formula & theory & remark & formation energy [eV atom⁻¹] \\
\hline
melt-quenched amorphous Fe$_{0.89}$P$_{0.11}$ & ML-r²SCAN & a learned potential made the glass & -0.01 \\
glassy Sn-Sb (40 at.% Sb, balance Sn) & ML-r²SCAN+rVV10 & a learned potential made the glass & 0.12 \\
glassy H$_{0.38}$Si$_{0.27}$N$_{0.25}$O$_{0.1}$ (2.437 g/cm3) & ML-r²SCAN+rVV10 & a learned potential made the glass & -0.89 \\
glassy S$_{0.59}$Te$_{0.33}$Ga$_{0.08}$ & ML-r²SCAN+rVV10 & a learned potential made the glass & -0.02 \\
glassy P$_{0.46}$Ge$_{0.31}$La$_{0.13}$Sb$_{0.1}$ & ML-r²SCAN+rVV10 & a learned potential made the glass & -0.30 \\
glassy Mo$_{0.59}$H$_{0.29}$Ta$_{0.06}$Ni$_{0.06}$ & ML-r²SCAN & a learned potential made the glass & 0.11 \\
glassy W$_{0.57}$Ge$_{0.43}$O$_{2.57}$ & ML-r²SCAN+rVV10 & a learned potential made the glass & -2.02 \\
glassy S$_{0.6}$Te$_{0.21}$Ge$_{0.19}$ & ML-r²SCAN+rVV10 & a learned potential made the glass & -0.11 \\
glassy silicon lanthanum oxynitride (La/(Si+La) = 0.29, N/(N+O) = 0.53) & ML-r²SCAN+rVV10 & a learned potential made the glass & -2.18 \\
glassy Al$_{0.77}$Te$_{0.19}$Nb$_{0.04}$O$_{1.64}$ & ML-r²SCAN+rVV10 & a learned potential made the glass & -2.75 \\
glassy Ba$_{0.73}$Al$_{0.11}$Ta$_{0.09}$Zr$_{0.07}$O$_{1.26}$ & ML-r²SCAN+rVV10 & a learned potential made the glass & -3.14 \\
amorphous Si47Al36Cu17 oxide & ML-r²SCAN+rVV10 & a learned potential made the glass & -2.83 \\
amorphous Sn33Hf26Se41 & ML-r²SCAN+rVV10 & a learned potential made the glass & -0.66 \\
amorphous Sb33S46Te21 & ML-r²SCAN+rVV10 & a learned potential made the glass & -0.11 \\
melt-quenched amorphous Zr$_{0.64}$Ta$_{0.27}$Cu$_{0.09}$ & ML-r²SCAN & a learned potential made the glass & 0.15 \\
amorphous Ge57As12S31 & ML-r²SCAN+rVV10 & a learned potential made the glass & -0.03 \\
glassy Zr$_{0.36}$Hf$_{0.33}$Y$_{0.19}$Nb$_{0.12}$O$_{1.96}$ & ML-r²SCAN+rVV10 & a learned potential made the glass & -3.63 \\
melt-quenched amorphous Ti$_{0.54}$Al$_{0.26}$Ni$_{0.2}$ & ML-r²SCAN & a learned potential made the glass & -0.26 \\
glassy Y$_{0.55}$Ta$_{0.21}$Bi$_{0.17}$Ti$_{0.07}$O$_{1.74}$ & ML-r²SCAN+rVV10 & a learned potential made the glass & -3.29 \\
glassy Hf$_{0.6}$Si$_{0.35}$La$_{0.05}$O$_{1.98}$ & ML-r²SCAN+rVV10 & a learned potential made the glass & -3.44 \\
glassy C$_{0.71}$Ni$_{0.29}$ (2.504 g/cm3) & ML-r²SCAN+rVV10 & a learned potential made the glass & 0.47 \\
glassy Si$_{0.6}$N$_{0.26}$P$_{0.14}$ (2.474 g/cm3) & ML-r²SCAN+rVV10 & a learned potential made the glass & -0.33 \\
a-Al24.3Hf7.9Si5.2O62.6 & ML-r²SCAN+rVV10 & a learned potential made the glass & -3.29 \\
amorphous Sn44In8Ge5Se43 & ML-r²SCAN+rVV10 & a learned potential made the glass & -0.22 \\
glassy Zr$_{0.52}$Ge$_{0.25}$La$_{0.23}$O$_{1.89}$ & ML-r²SCAN+rVV10 & a learned potential made the glass & -3.23 \\
melt-quenched amorphous Fe$_{0.38}$Co$_{0.32}$P$_{0.18}$B$_{0.12}$ & ML-r²SCAN & a learned potential made the glass & -0.12 \\
melt-quenched amorphous Fe$_{0.66}$Zr$_{0.22}$B$_{0.12}$ & ML-r²SCAN & a learned potential made the glass & 0.01 \\
glassy Zn$_{0.35}$Si$_{0.33}$Sn$_{0.32}$O$_{1.65}$ & ML-r²SCAN+rVV10 & a learned potential made the glass & -2.13 \\
glassy Mg$_{0.63}$Al$_{0.37}$O$_{1.19}$ & ML-r²SCAN+rVV10 & a learned potential made the glass & -3.03 \\
melt-quenched amorphous Fe$_{0.8}$Co$_{0.12}$Zr$_{0.08}$ & ML-r²SCAN & a learned potential made the glass & 0.07 \\
glassy Sb$_{0.4}$Se$_{0.38}$Te$_{0.16}$Si$_{0.06}$ & ML-r²SCAN+rVV10 & a learned potential made the glass & -0.12 \\
amorphous Ge38In5S44Se13 & ML-r²SCAN+rVV10 & a learned potential made the glass & -0.24 \\